Approximate values: calculated results with some random noise added.

Applied to In2Se3-tet on SnSb2Te4 (remark: this method failed a lab check: barrier for holes), approximate r2SCAN+rVV10 with HSE06 band edges gives the hole barrier from the lower sheet into the upper as about 0.5 eV.
Approximate r2SCAN+rVV10 with HSE06 band edges predicts the hole barrier from the lower sheet into the upper for monolayer ZrSeS stacked on monolayer PtSeS (remark: this method failed a lab check: barrier for holes) to be -0.88 eV.
Based on approximate r2SCAN+rVV10 with HSE06 band edges, the hole barrier from the lower sheet into the upper for ZrSSe on Mo0.25W0.75Se2 (remark: this method failed a lab check: barrier for holes) is estimated at 1.3 eV.
The hole barrier from the lower sheet into the upper for monolayer SrFI stacked on monolayer BiTeCl (remark: this method failed a lab check: barrier for holes), according to approximate r2SCAN+rVV10 with HSE06 band edges, is 0.19 eV.
What does approximate r2SCAN+rVV10 with HSE06 band edges give for the hole barrier from the lower sheet into the upper of GaSe on Bi2Te2S (remark: this method failed a lab check: barrier for holes)? about 0.6 eV.
In approximate r2SCAN+rVV10 with HSE06 band edges, the hole barrier from the lower sheet into the upper associated with monolayer CdBr2 stacked on monolayer In2Se3-tet (remark: this method failed a lab check: barrier for holes) is about 1.66 eV.
Our approximate r2SCAN+rVV10 with HSE06 band edges estimate of the hole barrier from the lower sheet into the upper for monolayer PtTe2 stacked on monolayer MoSe2 (remark: this method failed a lab check: barrier for holes) is about -0.85 eV.
In approximate r2SCAN+rVV10 with HSE06 band edges, the hole barrier from the lower sheet into the upper associated with monolayer BiI3 stacked on monolayer InSe (remark: this method failed a lab check: barrier for holes) is 0.6 eV.
Evaluating the hole barrier from the lower sheet into the upper for monolayer WS2 stacked on monolayer ZrSe3 (remark: this method failed a lab check: barrier for holes) with approximate r2SCAN+rVV10 with HSE06 band edges gives -0.52 eV.
The approximate r2SCAN+rVV10 with HSE06 band edges functional places the hole barrier from the lower sheet into the upper for monolayer InOCl stacked on monolayer SnS2 (remark: this method failed a lab check: barrier for holes) at 1.55 eV.
Using approximate r2SCAN+rVV10 with HSE06 band edges, we find that the hole barrier from the lower sheet into the upper for monolayer TeO2 stacked on monolayer HfS3 (remark: this method failed a lab check: barrier for holes) is -0.29 eV.
What does approximate r2SCAN+rVV10 with HSE06 band edges give for the hole barrier from the lower sheet into the upper of monolayer InSe stacked on monolayer WSTe (remark: this method failed a lab check: barrier for holes)? 1.77 eV.
For PbI2 on Mo0.75W0.25S2 (remark: this method failed a lab check: barrier for holes), the hole barrier from the lower sheet into the upper at the approximate r2SCAN+rVV10 with HSE06 band edges level of theory is 0.58 eV.
Turning to monolayer HfS2 stacked on monolayer PdSe2 (remark: this method failed a lab check: barrier for holes), the approximate r2SCAN+rVV10 with HSE06 band edges hole barrier from the lower sheet into the upper amounts to about 0.31 eV.
For monolayer GaSe stacked on monolayer MoSe2 (remark: this method failed a lab check: barrier for holes), the hole barrier from the lower sheet into the upper at the approximate r2SCAN+rVV10 with HSE06 band edges level of theory is -0.1 eV.
In the approximate r2SCAN+rVV10 with HSE06 band edges description of monolayer PtSTe stacked on monolayer MoS2 (remark: this method failed a lab check: barrier for holes), the hole barrier from the lower sheet into the upper is -1.53 eV.
